| Formula | Symmetry | System | Theory | Remark | Result |
|---|---|---|---|---|---|
| MgWMoC4H2 | P3m1 | - | ML-r2SCAN+rVV10 | - | bulk modulus 164 GPa |
| B3 Hf4 N6 Nd3 Ni2 | Fmm2 | - | ML-r2SCAN | - | rigidity modulus 132 GPa |
| Ni1 O6 V2 | P-1 | - | ML-r2SCAN and HSE06 | - | static dielectric constant 15 |
| Cu2 La1 Nd1 S6 Tl2 | P1 | temperature: 300 | ML-r2SCAN | - | κL (avg., isotopically pure, 300 K, r2SCAN-BTE) 0.6 W m⁻¹ K⁻¹ |
| In0.375Al0.625P/AlAs0.5625Sb0.4375 on GaSb(001) | - | - | ML-HSE06 + SOC | this method failed a lab check | conduction-band offset (AlAs0.5625Sb0.4375 minus In0.375Al0.625P) 0.3 eV |
| Ca2 Pb3 Sr3 | P63/mcm | (11-22) slab | ML-r2SCAN+rVV10 | - | work function φ 3.1 eV |
| Ni host with Nb solute at T = 700 K | - | - | ML-r2SCAN | - | ΔG_seg (bulk → GB) -0.6 eV |
| Ge3 N1 V5 | P63/mcm | (11-22) slab | ML-r2SCAN | - | γ_surf 1.7 J/m2 |
| hafnium aluminum silicon niobium oxide glass (Hf0.53Al0.27Si0.12Nb0.08O1.905) | - | - | ML-r2SCAN with HSE06's shift | a learned potential made the glass; this method failed a lab check | predicted Tauc optical gap 4.6 eV |
| Cu host with Hg solute at T = 850 K | - | - | ML-r2SCAN | - | ΔG_seg (bulk → GB) -0.5 eV |
| orthorhombic Sr3GeO (100)/rhombohedral Bi2GeTe4 (0001) heterojunction | - | - | ML-r2SCAN+rVV10 with HSE06 band edges | - | valence-band offset (Sr3GeO minus Bi2GeTe4) 0.9 eV |
| Ir2Pd2V | P-3m1 | - | ML-LDA | - | bulk modulus 286 GPa |